Estimated by a model fitted to DFT

Compound, Functional, W_sep [J m⁻²]
Nb3Si(100) [P4_2/n] covered by gold(111) [Fm-3m], ML-estimated r2SCAN+rVV10, 3.45